Task: estimate the ML-DFT (r2SCAN) result for P2Ce2O9 (Cc) (remark: without LO-TO splitting).
Answer: highest phonon wavenumber at q = 0 (without LO–TO splitting) 1116 1/cm

Task: estimate the ML-DFT (r2SCAN) result for PbB2O3F2 (P31m) (remark: without LO-TO splitting).
Answer: highest phonon wavenumber at q = 0 (without LO–TO splitting) 1066 1/cm

Q: What does ML-DFT (r2SCAN) give for Sc2O2Se (P-3m1) (remark: without LO-TO splitting)?
A: The highest phonon wavenumber at q = 0 (without LO–TO splitting) is 520 1/cm.

Task: estimate the ML-DFT (r2SCAN) result for KIO4 (Pnma) (remark: without LO-TO splitting).
Answer: highest phonon wavenumber at q = 0 (without LO–TO splitting) 882 1/cm

Task: estimate the ML-DFT (r2SCAN) result for Ag2InBSe4 (Pc) (remark: without LO-TO splitting).
Answer: highest phonon wavenumber at q = 0 (without LO–TO splitting) 536 1/cm

Task: estimate the ML-DFT (r2SCAN) result for NaScP2S6 (Fdd2) (remark: without LO-TO splitting).
Answer: highest phonon wavenumber at q = 0 (without LO–TO splitting) 613 1/cm

Task: estimate the ML-DFT (r2SCAN) result for Gd2Se2S (C2/m) (remark: without LO-TO splitting).
Answer: highest phonon wavenumber at q = 0 (without LO–TO splitting) 279 1/cm

Q: What does ML-DFT (r2SCAN) give for SrCaTh4Sn4 (R-3m) (remark: without LO-TO splitting)?
A: The highest phonon wavenumber at q = 0 (without LO–TO splitting) is 160 1/cm.

Q: What does ML-r²SCAN+rVV10 give for Li3Mo3PW3Se13O3 (R-3) (remark: without LO-TO splitting)?
A: The highest phonon wavenumber at q = 0 (without LO–TO splitting) is 802 1/cm.

Task: estimate the ML-DFT (r2SCAN) result for CdBeSi2P4 (I-4) (remark: without LO-TO splitting).
Answer: highest phonon wavenumber at q = 0 (without LO–TO splitting) 535 1/cm

Q: What does ML-r²SCAN+rVV10 give for Rb2LiGdCl6 (Fm-3m) (remark: without LO-TO splitting)?
A: The highest phonon wavenumber at q = 0 (without LO–TO splitting) is 320 1/cm.

Task: estimate the ML-DFT (r2SCAN) result for Lu2B8O15 (P-1) (remark: without LO-TO splitting).
Answer: highest phonon wavenumber at q = 0 (without LO–TO splitting) 1519 1/cm